## Au(001) on GeO2(0001) (quartz structure)
ML-r2SCAN+rVV10 with HSE06 band edges results
electron barrier: 0.6 eV

## Mg(0001) deposited on TiO2-ended BaTiO3(001)
ML-r2SCAN+rVV10 with HSE06 band edges results
electron barrier: -0.2 eV

## Os(0001) deposited on quartz-structured GeO2(0001)
ML-r2SCAN+rVV10 with HSE06 band edges results
electron barrier: 0.9 eV

## Mo(110) on SnO2(101) (rutile structure)
ML-r2SCAN+rVV10 with HSE06 band edges results
electron barrier: -0.3 eV

## Ir(111) deposited on BaWO4(101)
ML-r2SCAN+rVV10 with HSE06 band edges results
electron barrier: 3.2 eV

## Cd(0001) deposited on BeO(11−20)
ML-r2SCAN+rVV10 with HSE06 band edges results
electron barrier: 4.5 eV

## Pt(111) deposited on MgAl2O4(001)
ML-r2SCAN+rVV10 with HSE06 band edges results
electron barrier: 4.2 eV

## TiAl(101) deposited on Mg2SiO4(100)
ML-r2SCAN+rVV10 with HSE06 band edges results
electron barrier: 2.6 eV

## La(111) deposited on SnO2-ended BaSnO3(001)
ML-r2SCAN+rVV10 with HSE06 band edges results
electron barrier: -0.7 eV

## Bi(0001) deposited on Ca-ended CaSnO3(010)
ML-r2SCAN+rVV10 with HSE06 band edges results
electron barrier: 1.4 eV

## Pt(001) deposited on Na2O(110)
ML-r2SCAN+rVV10 with HSE06 band edges results
electron barrier: 1.3 eV

## CoAl(110) on LaScO3(010) (orthorhombic perovskite structure)
ML-r2SCAN+rVV10 with HSE06 band edges results
electron barrier: 2.9 eV

## Re(0001) deposited on B2O3(01−11)
ML-r2SCAN+rVV10 with HSE06 band edges results
electron barrier: 3.4 eV

## Al3Sc(111) deposited on LaPO4(010)
ML-r2SCAN+rVV10 with HSE06 band edges results
electron barrier: 2.9 eV

## Pd(111) deposited on Ca-ended CaZrO3(010)
ML-r2SCAN+rVV10 with HSE06 band edges results
electron barrier: 2.7 eV

## Pb(001) deposited on TiO2-ended BaTiO3(001)
ML-r2SCAN+rVV10 with HSE06 band edges results
electron barrier: 0.0 eV

## Be(0001) deposited on Li2O(111)
ML-r2SCAN+rVV10 with HSE06 band edges results
electron barrier: 5.7 eV

## Rh(111) deposited on SnO2(100)
ML-r2SCAN+rVV10 with HSE06 band edges results
electron barrier: 0.2 eV

## Fe(110) deposited on Hf-ended SrHfO3(101)
ML-r2SCAN+rVV10 with HSE06 band edges results
electron barrier: 2.4 eV

## Na(110) on LiNbO3(11−20) (lithium niobate structure)
ML-r2SCAN+rVV10 with HSE06 band edges results
electron barrier: 0.3 eV

## K(110) deposited on Mg-ended KMgF3(001)
ML-r2SCAN+rVV10 with HSE06 band edges results
electron barrier: 1.9 eV

## Pd(111) deposited on BeAl2O4(100)
ML-r2SCAN+rVV10 with HSE06 band edges results
electron barrier: 5.8 eV

## Ni(111) deposited on CaTiO3(001)
ML-r2SCAN+rVV10 with HSE06 band edges results
electron barrier: 0.3 eV

## V(110) on YAlO3(100) (orthorhombic perovskite structure)
ML-r2SCAN+rVV10 with HSE06 band edges results
electron barrier: 2.5 eV

## Ag(001) deposited on NaCl(001)
ML-r2SCAN+rVV10 with HSE06 band edges results
electron barrier: 2.6 eV

## K(110) deposited on LaInO3(001)
ML-r2SCAN+rVV10 with HSE06 band edges results
electron barrier: 0.9 eV

## RuAl(110) deposited on Ta2O5(111)
ML-r2SCAN+rVV10 with HSE06 band edges results
electron barrier: 1.1 eV

## Cu3Au(111) deposited on zinc blende-structured SiC(110)
ML-r2SCAN+rVV10 with HSE06 band edges results
electron barrier: 0.6 eV

## Ir(001) on Ca-ended CaTiO3(010) (orthorhombic perovskite structure)
ML-r2SCAN+rVV10 with HSE06 band edges results
electron barrier: 1.2 eV

## Ni(111) on LaGaO3(010) (orthorhombic perovskite structure)
ML-r2SCAN+rVV10 with HSE06 band edges results
electron barrier: 2.9 eV

## Pt3Sn(111) deposited on Ti-ended CaTiO3(010)
ML-r2SCAN+rVV10 with HSE06 band edges results
electron barrier: 0.9 eV

## Sc(0001) deposited on YAlO3(001)
ML-r2SCAN+rVV10 with HSE06 band edges results
electron barrier: 2.5 eV